# Learned estimates of DFT results for known or invented materials

Sm14PuZn21InFe7 (P63/mmc) by ML-r2SCAN (remark: 4f levels left out) → estimated VBM–CBM gap 0.0 eV
BaSr₂Ru₂Cl₂O₁₂ (I2₁2₁2₁, no. 24) by ML-r2SCAN → estimated VBM–CBM gap 0.9 eV
SrCa₂Zr₃O₉ (Pm-3m, no. 221) by ML-r2SCAN → estimated VBM–CBM gap 3.7 eV
Hf₃Ta₂TiSi₃ (Fm-3m, no. 225) by ML-r2SCAN → estimated VBM–CBM gap 0.0 eV
Rb₃TlLa₂O₆ (C2/m, no. 12) by ML-r2SCAN → estimated VBM–CBM gap 2.2 eV
C₁₃H₁₈N₂OS (Cc, no. 9) by ML-r2SCAN+rVV10 → estimated VBM–CBM gap 3.3 eV
TaAlCoIr (Cmc21) by ML-r2SCAN → estimated VBM–CBM gap 0.0 eV
Y6GeSbTe4Se3 (P4/mmm) by ML-r2SCAN → estimated VBM–CBM gap 0.0 eV